# Properties predicted by machine learning (not simulated directly)

1. LiCr2Te4 [Fd-3m]: ML-DFT-r2SCAN reflectance (650 nm) 31.1 %
2. Cs2Mo3As3 [#187]: ML-r²SCAN+rVV10 reflectance (650 nm) 38.9 %
3. CuAg4Sn [#12]: ML-DFT-r2SCAN reflectance (650 nm) 75.6 %
4. YbCoIn5 [#51]: ML-DFT-r2SCAN reflectance (650 nm) 62.6 %
5. La2Sc2Pb2O [#139]: ML-DFT-r2SCAN reflectance (650 nm) 44.4 %
6. Zr3Pd4B3 [#150]: ML-DFT-r2SCAN reflectance (650 nm) 53.2 %
7. Fe8Mg2Cu [C2/m]: ML-DFT-r2SCAN reflectance (650 nm) 58.2 %
8. LaAu2In3 [#12]: ML-DFT-r2SCAN reflectance (650 nm) 64.2 %
9. TlPd2TiO5 [Imma]: ML-DFT-r2SCAN reflectance (650 nm) 27.0 %
10. Si2TiGa [P4/mmm]: ML-DFT-r2SCAN reflectance (650 nm) 56.0 %
11. ThPd2Si2 [#139]: ML-DFT-r2SCAN reflectance (650 nm) 49.1 %
12. Ba5Sr2Ag13Pd2Au2 [#121]: ML-DFT-r2SCAN reflectance (650 nm) 57.4 %
13. SrMgAu2Si2 [#164]: ML-DFT-r2SCAN reflectance (650 nm) 45.6 %
14. V2Co6W4Au3 [#166]: ML-DFT-r2SCAN reflectance (650 nm) 59.9 %
15. Mn3RuCd2 [P4/mmm]: ML-DFT-r2SCAN reflectance (650 nm) 57.9 %
16. Er3In3RhAu2 [#189]: ML-DFT-r2SCAN reflectance (650 nm) 53.1 %
17. erbium arsenide [#63]: ML-DFT-r2SCAN reflectance (650 nm) 36.9 %
18. TmCrGe [#63]: ML-DFT-r2SCAN reflectance (650 nm) 46.8 %
19. CrCo2Cu3 [#26]: ML-DFT-r2SCAN reflectance (650 nm) 64.3 %
20. La4BiAsSe2 [P2/m]: ML-r²SCAN+rVV10 reflectance (650 nm) 23.7 %
21. Ca4VMn5 [#123]: ML-DFT-r2SCAN reflectance (650 nm) 53.7 %
22. MgRh2P [P2/c]: ML-DFT-r2SCAN reflectance (650 nm) 51.7 %
23. Y2PdPt3Ga4 [#115]: ML-DFT-r2SCAN reflectance (650 nm) 63.5 %
24. Ca4LaIn [C2/m]: ML-DFT-r2SCAN reflectance (650 nm) 64.1 %